crystal & symmetry & theory & result \\
\hline
Cd2S2SeZn & Cmc2_1 & ML-r²SCAN & electronic permittivity by r2SCAN 5.75 \\
Ge2O6SiTi & R3m & ML-HSE06 & electronic permittivity 4.09 \\
Cl11CsFe2MgNi & C2/m & ML-HSE06 & electronic permittivity 3.07 \\
BClH2Mg3O5 & R-3m & ML-r²SCAN & electronic permittivity 2.55 \\
mercury cadmium sulfide (HgCdS2) & P3m1 & ML-r²SCAN & electronic permittivity by r2SCAN 7.32 \\
C6H8N2O2 & P-1 & ML-r²SCAN & electronic permittivity 2.80 \\
C10H10Br2HgN6O2 & P-1 & ML-HSE06 & electronic permittivity 3.16 \\
MnTa2O6 & Pbcn & ML-r²SCAN+U and HSE06 & electronic permittivity 4.47 \\
CaMg2Ba2O7·H2O & Aea2 & ML-r²SCAN & electronic permittivity 3.14 \\
Mn3O16P4Sb & Pm & ML-r²SCAN+U and HSE06 & electronic permittivity 3.30 \\
silver oxide (Ag2O) & Pn-3m & ML-r²SCAN & electronic permittivity 6.60 \\
B2CaGa2O7 & R32 & ML-HSE06 & electronic permittivity 2.50 \\
rubidium thulium sulfide (RbTmS2) & R-3m & ML-r²SCAN and r²SCAN+rVV10 & electronic permittivity 4.49 \\
copper scandium sulfide (CuScS2) & P6_3mc & ML-r²SCAN and r²SCAN+rVV10 & electronic permittivity 9.0 \\
sodium nickel cobalt oxide (Na3NiCo3O8) & R-3m & ML-r²SCAN+U and HSE06 & electronic permittivity 5.05 \\
magnesium mercury sulfide (MgHg2S3) & Cc & ML-r²SCAN & electronic permittivity by r2SCAN 6.57 \\
KLiLaTaO5 & P4/nmm & ML-r²SCAN & electronic permittivity 3.50 \\
Bi2Ca11La2Na2S18 & P2/m & ML-r²SCAN and r²SCAN+rVV10 & electronic permittivity 5.45 \\
nickel molybdenum oxide (Ni3Mo4O15) & Cc & ML-r²SCAN+U and HSE06 & electronic permittivity 4.19 \\
barium zinc tantalum oxide (Ba3ZnTa2O9) & P-3m1 & ML-r²SCANh & electronic permittivity 4.26 \\
calcium tantalum oxide (Ca4Ta2O9) & P-3c1 & ML-r²SCAN & electronic permittivity 3.61 \\
B3Ca3O9Y & I4_1/amd & ML-r²SCAN & electronic permittivity 3.07 \\
cobalt aluminum oxide (CoAlO3) & C2/m & ML-HSE06 & electronic permittivity 4.27 \\
LuMgMoNaO6 & P2_1 & ML-r²SCAN & electronic permittivity 4.35 \\